Machine-learning estimates, not calculations

Hf0.5Zr0.5O2 in hafnia's polar orthorhombic form, with Hf and Zr in alternate (001) planes, Si occupying one Hf site in the first coordination shell of S substituting for O
functional: surrogate HSE06
defect-pair binding energy for S_O(0) + Si_Hf(0) → S_O–Si_Hf(0): 1.68 eV

monoclinic HfO2, Ca_Hf-Mn_i complex
functional: ML-estimated HSE06
binding energy at E_F = the host's own trapped hole's level: 0.57 eV